In place of calculations or measurements, all entries below give a machine-learned model's estimate of what the named method would yield. Some random noise has been added.

ML-predicted DFT-HSE06 puts the binding energy for neutral pair from neutral constituents (energy released on pairing) for Cu on Ge's site next to Sb on Ge's site in zinc-blende SiGe (F-43m, an ordered alloy) at about 0.7 eV.
For the Nb–As complex (Nb(i)–As(Si)) in zinc blende SiGe (ordered alloy structure), ML-predicted DFT-HSE06 gives the association energy for neutral pair from neutral constituents (positive = bound) as 0.3 eV.
What does ML-predicted DFT-HSE06 give for the E_b for neutral pair from neutral constituents (positive = bound) of H incorporated on the Ge sublattice next to Li incorporated on the Si sublattice in zinc-blende SiGe (compositionally ordered alloy)? 2.2 eV.
We consider a vacancy whose nearest neighbours include one Si and three N in germanium, for which the ML-predicted DFT-HSE06 overall cluster binding energy (all species neutral, positive when more stable than the fully separated parts) is 5.2 eV.
The value we adopt for the ML-predicted DFT-HSE06 E_b (energy cost of separating the pair) for neutral defects of O replacing Si neighboring Br replacing Si in zincblende SiGe (long-range-ordered alloy) is about 1.6 eV.
In this work, the pair binding energy for neutral defects (energy released on pairing) for Nb on Si's site next to interstitial Au in diamond cubic Si (Fd-3m) at the ML-predicted DFT-HSE06 level is 3.9 eV.
Using ML-predicted DFT-HSE06, we find that the pair binding energy (energy cost of separating the pair) for neutral pair from neutral constituents for the As-Cr pair (As<sub>Si</sub>–Cr<sub>Si</sub>) in silicon-I is about 2.1 eV.
Note that the ML-predicted DFT-HSE06 binding energy of the added interstitial for the S2V cluster in diamond-cubic Ge (Fd-3m) after capturing an extra iron atom between lattice sites (remark: all defects neutral) is about 2.7 eV.
[ML-predicted DFT-HSE06] The overall binding energy for the vacancy-dopant cluster ZnB3V in elemental silicon-I (remark: all defects neutral) is 3.6 eV.
Checked the ML-predicted DFT-HSE06 total complex binding energy (summed formation energies of the neutral constituents minus that of the neutral cluster) for a vacant site bordered by two Bi and one Mg in substitutional positions in silicon-I and got about 5.64 eV.
When a zinc–tantalum defect pair (Zn_Ge–Ta_i) in diamond-cubic germanium is treated with ML-predicted DFT-HSE06, the binding energy Eb for neutral pair from neutral constituents (positive means attraction) is 1.58 eV.
ML-predicted DFT-HSE06 puts the E_bind (> 0 is attractive) for neutral defects for Nb on Ge's site next to interstitial B in diamond-cubic Ge (Fd-3m) at about 1.86 eV.
The ML-predicted DFT-HSE06 pair binding energy (energy cost of separating the pair) for neutral pair from neutral constituents for Ru on Ge's site next to interstitial Cu in zinc-blende SiGe (F-43m, an ordered alloy) is 1.53 eV.
ML-predicted DFT-HSE06 pairing energy (neutral defects, > 0 is attractive) for Al_{i}-Ta_{i} in Ge: about 1.3 eV.
Estimated E_b (positive = bound) for neutral pair from neutral constituents for a Ca–Y defect pair (CaSi–YSi) in silicon (Si) (ML-predicted DFT-HSE06): 2.61 eV.
ML-predicted DFT-HSE06 | interstitial Cr next to interstitial F in diamond-cubic Ge (Fd-3m) | Eb for neutral pair from neutral constituents (positive if bound) | 1.0 eV
In the case of the Mo-Co pair (Moᵢ–Coᵢ) in germanium, the binding energy E_b (neutral defects, > 0 is attractive) from ML-predicted DFT-HSE06 is about 1.3 eV.
We report the ML-predicted DFT-HSE06 vacancy-dopant cluster binding energy (amount by which the neutral cluster lies below all its isolated neutral parts) for a cluster of three Bi substituted next to a vacancy in diamond cubic elemental silicon (Fd-3m) as about 5.40 eV.
